Estimates from a network trained on simulations for known or invented materials (not calculations).

compound & method & remark & result \\
\hline
film of C2/m CoGe(100) on Aea2 Si₂CN₄(100) & ML-r2SCAN+rVV10 with HSE06 band edges & this method failed a lab check & φBn 3.53 eV \\
InAs0.9375Sb0.0625/In0.625Al0.375As0.875Sb0.125 on GaSb(001) & ML-HSE06 + spin-orbit coupling & this method failed a lab check & valence-band edge of InAs₀.₉₃₇₅Sb₀.₀₆₂₅ above that of In₀.₆₂₅Al₀.₃₇₅As₀.₈₇₅Sb₀.₁₂₅ 0.04 eV \\